Estimates, from a fitted model

% GeTe0.6S0.4: ML-estimated electron effective mass = 0.215 m₀
The ML-estimated α_L of KBr0.9Cl0.1 lies near 36.9 10⁻⁶/K.
In CuI2, ML-estimated formation enthalpy is -0.22 eV/atom.
The ML-estimated band gap of GeSn1.96Ta0.04O4 (P42/mbc) is generally given as 2.62 eV.
Product: Cs2Zn0.4Ba0.6Ge3S8
ML-estimated E_g: 3.39 eV
In contrast, Mo0.96Nb0.04S2 has an ML-estimated room-temperature thermal conductivity of 60 W/(m K).
Slide 4: NaDyF4 at a glance
ML-estimated enthalpy of formation ΔH_f: -4.03 eV/atom
ZrMoMn [P63/mmc] is described by an ML-estimated bulk modulus of 175 GPa.